Task: estimate the ML-r2SCAN result for the neutral Cu vacancy in IrCuZn2 [Cmme] (Cu-rich chemical potentials).
Answer: formation energy 0.73 eV

Q: What does ML-r2SCAN give for the neutral Zn vacancy in SiZn [P2_13] (Zn-rich chemical potentials)?
A: The formation energy is 0.64 eV.

Task: estimate the ML-r2SCAN+rVV10 result for a neutral Zn vacancy in Zn3Sb2P4 [P-1] (Zn-rich).
Answer: formation energy 1.72 eV

Task: estimate the ML-r2SCAN result for a neutral O vacancy in Ba2LaV3O11 [P21/c] (O-rich).
Answer: formation energy 4.66 eV

Task: estimate the ML-r2SCAN result for the neutral Pb vacancy in lead zirconate (PbZrO3) [Imma] (Pb-rich chemical potentials).
Answer: formation energy 4.15 eV

Q: What does ML-r2SCAN give for the neutral Ca vacancy in Ca6IrAu2 [P2_1/c] (Ca-rich chemical potentials)?
A: The formation energy is 1.49 eV.

Task: estimate the ML-r2SCAN+U result for a neutral O vacancy in Fe3Sb2O7Br [R3m] (O-rich).
Answer: formation energy 3.31 eV

Q: What does ML-r2SCAN+rVV10 give for a neutral Cu vacancy in CuCrTiS4 [Ima2] (Cu-rich)?
A: The formation energy is 0.94 eV.

Q: What does ML-r2SCAN give for the neutral Nb vacancy in NbPt3 [I4/mmm] (Nb-rich chemical potentials)?
A: The formation energy is 3.24 eV.

Task: estimate the ML-r2SCAN result for a neutral N vacancy in WMo3N4 [Cmc21] (N-rich).
Answer: formation energy 1.99 eV

Q: What does ML-r2SCAN+rVV10 give for the neutral Se vacancy in W3MoTe4Se4 [P-6m2] (Se-rich chemical potentials)?
A: The formation energy is 3.44 eV.

Task: estimate the ML-r2SCAN result for the neutral N vacancy in VY3N4 [Pm-3m] (N-rich chemical potentials).
Answer: formation energy 2.74 eV